Properties predicted by machine learning for real and hypothetical materials (not calculations)

When BeAgB<sub>2</sub>PO<sub>7</sub> (space group P-1) is calculated with ML-r2SCAN, the electron Frohlich coupling is 2.8.
We ran ML-r²SCAN+rVV10 and r²SCAN on rubidium magnesium chloride (space group P6<sub>3</sub>/mmc) and found that its electron Frohlich coupling is 3.7.
We ran ML-r2SCAN on SrCdS<sub>2</sub> (space group R-3m) and found that its electron Frohlich coupling is 1.4.
When CSe<sub>5</sub> (space group C2) is calculated with ML-r²SCAN+rVV10 and r²SCAN, the electron Frohlich coupling is 0.23.
When Pt<sub>2</sub>ZnWO<sub>6</sub> (space group Fm-3m) is calculated with ML-r2SCAN, the electron Frohlich coupling is 1.3.
We ran ML-r2SCAN on AlIn<sub>2</sub>GaN<sub>4</sub> (space group I-42d) and found that its electron Frohlich coupling is 0.35.
When CsMgBr3 (space group P63/mmc) is calculated with ML-r²SCAN+rVV10 and r²SCAN, the electron Frohlich coupling is 2.9.
When Ba<sub>11</sub>MgIn<sub>7</sub>P<sub>15</sub> (space group Pm) is calculated with ML-r2SCAN, the electron Frohlich coupling is 0.9.
When Sr<sub>4</sub>Sc<sub>2</sub>Zn<sub>2</sub>Si<sub>7</sub>O<sub>23</sub> (space group P-1) is calculated with ML-r2SCAN, the electron Frohlich coupling is 2.7.
When Mg2PN3 (space group Cmc21) is calculated with ML-r2SCAN, the electron Frohlich coupling is 1.1.
When ZnInScSeS3 (space group P1) is calculated with ML-r2SCAN, the electron Frohlich coupling is 1.4.
We ran ML-r2SCAN on NaAuSeSO<sub>8</sub> (space group P-1) and found that its electron Frohlich coupling is 8.
We ran ML-r2SCAN on SrCuScSeS<sub>2</sub> (space group Cmcm) and found that its electron Frohlich coupling is 1.9.
We ran ML-r2SCAN on Tm<sub>3</sub>NaSnS<sub>7</sub> (space group P6<sub>3</sub>) and found that its electron Frohlich coupling is 1.9.
When CaPdWO<sub>6</sub> (space group P-31c) is calculated with ML-r2SCAN, the electron Frohlich coupling is 5.
When CaZn(CO<sub>3</sub>)<sub>2</sub> (space group R-3) is calculated with ML-r2SCAN, the electron Frohlich coupling is 4.
We ran ML-r2SCAN on LaGaN<sub>2</sub> (space group Pmc2<sub>1</sub>) and found that its electron Frohlich coupling is 1.0.
We ran ML-r2SCAN on Ag<sub>2</sub>GaInO<sub>4</sub> (space group P-3m1) and found that its electron Frohlich coupling is 0.8.
When Mg<sub>2</sub>Hf<sub>3</sub>O<sub>8</sub> (space group C2/m) is calculated with ML-r2SCAN, the electron Frohlich coupling is 2.8.
When Tl3InGa2N6 (space group Pm) is calculated with ML-r2SCAN, the electron Frohlich coupling is 0.21.
We ran ML-r2SCAN on CaTm<sub>2</sub>O<sub>4</sub> (space group Cmcm) and found that its electron Frohlich coupling is 2.7.
We ran ML-r²SCAN+rVV10 and r²SCAN on TlCd<sub>8</sub>In<sub>7</sub>Ag<sub>8</sub>S<sub>24</sub> (space group Cm) and found that its electron Frohlich coupling is 0.4.
When Zn<sub>2</sub>Ta<sub>2</sub>O<sub>7</sub> (space group Cmc2<sub>1</sub>) is calculated with ML-r2SCAN, the electron Frohlich coupling is 2.9.
When Sr<sub>4</sub>V<sub>2</sub>Bi<sub>2</sub>As<sub>2</sub>O<sub>19</sub> (space group C2/m) is calculated with ML-r2SCAN, the electron Frohlich coupling is 5.
When rubidium tetrafluorozincate (space group I4/mmm) is calculated with ML-r2SCAN, the electron Frohlich coupling is 4.
When SrAl2Se2S2 (space group Cccm) is calculated with ML-r2SCAN, the electron Frohlich coupling is 1.9.
When Zn3Hf2TiO9 (space group P-3m1) is calculated with ML-r2SCAN, the electron Frohlich coupling is 3.4.
We ran ML-r2SCAN on K2PbO2 (space group C2/c) and found that its electron Frohlich coupling is 2.5.
We ran ML-r2SCAN on SrGe4O9 (space group C2) and found that its electron Frohlich coupling is 2.3.
We ran ML-r2SCAN on BaLa<sub>2</sub>O<sub>4</sub> (space group Pnma) and found that its electron Frohlich coupling is 3.1.
When Ra<sub>5</sub>V<sub>3</sub>O<sub>12</sub>Cl (space group P6<sub>3</sub>/m) is calculated with ML-r2SCAN, the electron Frohlich coupling is 12.
We ran ML-r2SCAN on MgTm2S4 (space group R-3m) and found that its electron Frohlich coupling is 1.8.